Bi₂In₆Rh (space group P6̄2m) was studied in ML-HSE06, where its predicted energy gap equals 0.00 eV.
Within ML-r²SCAN+rVV10, the interface between TiN (001) and LiYF₄ (112) (remark: this method failed a lab check) is found to have a work of separation of 0.65 J/m2.
Within ML-r2SCAN, CoGa₃Ni (space group P3m1) is found to have a B_0 of 144 GPa.
Within ML-r2SCAN, NiThSe3 (space group Cmcm) is found to have an average electron effective mass of 1.26 m_e.
the NRe₄Sc₄(111) surface (space group P4/mmm) was studied in ML-r2SCAN, where its work function φ equals 3.65 eV.
monolayer GaSe on Pd(111) was studied in ML-r²SCAN+rVV10 with HSE06 band edges (remark: this method failed a lab check), where its n-type SBH equals 1.23 eV.
Within ML-r²SCAN with HSE06 band edges, a Te-on-N substitution in N₂₀Na₇Sb₇Sr (space group P4̄m2) (remark: further charges may be stable) is found to have an E(+1/0) - E_VBM of 1.32 eV.
Within ML-r2SCAN, GeHgNa₂Se₄ (space group I4̄2m) (remark: without LO-TO splitting) is found to have a maximum zone-center phonon frequency (no LO-TO splitting) of 278 cm-1.
InO₄Ta (space group C2/c) was studied in ML-r²SCAN0 (remark: without LO-TO splitting), where its maximum zone-center phonon frequency (no LO-TO splitting) equals 855 cm-1.
the CoPtTe₄(001) surface (space group P2/m) was studied in ML-r²SCAN+rVV10, where its work function φ equals 5.00 eV.
Ba₂ZrO₄ (001) with a BaTi₂O₅ (101̄) overlayer, coincidence cell 2 was studied in ML-r²SCAN+rVV10 with HSE06 band edges, where its barrier height for holes going from BaTi₂O₅ to Ba₂ZrO₄ equals -0.14 eV.
Within ML-r²SCAN with HSE06 band edges, a Tb-on-Sn substitution in PtRuSn₂Ta₂ (space group I4̄2d) (defect formation energy minimized over growth conditions) (remark: further charges may be stable) is found to have an E_form (E_F at midgap) of 2.45 eV.
AlBa₂S₅Sc (space group P222₁) (carriers: holes) was studied in ML-HSE06 with spin-orbit coupling where it matters, averaged at 300 K, over all directions, where its average hole effective mass (HSE06) equals 1.37 m_e.
The Ra self-interstitial in P₂RaSi₂ (space group P4₂mc) was studied in ML-HSE06 (remark: further charges may be stable), where its E(+1/0) - E_VBM equals 1.43 eV.
Within ML-r²SCAN+rVV10, a film of Cu₂SnS₃ (010) on AlAs (100) (remark: this method failed a lab check) is found to have a work of separation of 1.59 J/m2.
the Pd₂Zr(001) surface (space group Immm) was studied in ML-r²SCAN+rVV10, where its specific surface energy equals 2.05 J/m2.
Within ML-r2SCAN, Ba₆Bi₇O₂₁ (space group R3̄) is found to have a resistivity ρ at 300 K of 38.3 μΩ·cm.
LiPSe (space group Pnma) was studied in ML-HSE06, where its predicted energy gap equals 1.25 eV.
Within ML-r2SCAN, the Ge₈PPt₄(110) surface (space group P4mm) is found to have a specific surface energy of 0.81 J/m2.
In₆P₁₀Rh₃Zr₅ (space group P6₃/mcm) was studied in ML-r2SCAN, where its direction-averaged coefficient of linear thermal expansion (CLTE) at 300 K equals 12.0 ppm/°C.
Within ML-HSE06, a Gd-on-Zn substitution in AgGaO₄Zn₂ (space group I4̄2m) (remark: further charges may be stable; 4f levels left out) is found to have an E(+1/0) - E_VBM of 1.60 eV.
Within ML-HSE06, CsB9H14 (space group P-1) is found to have a predicted energy gap of 6.31 eV.
Within ML-HSE06+SOC, In0.25Ga0.75As0.875Sb0.125/In0.375Ga0.625As on InP(110) (remark: this method failed a lab check) is found to have a barrier height for electrons going from In₀.₂₅Ga₀.₇₅As₀.₈₇₅Sb₀.₁₂₅ to In₀.₃₇₅Ga₀.₆₂₅As of -0.07 eV.
Within ML-r2SCAN, a RhNi/ZrO₂ gate stack (remark: a learned potential made the glass; this method failed a lab check) is found to have an effective work function of 4.60 eV.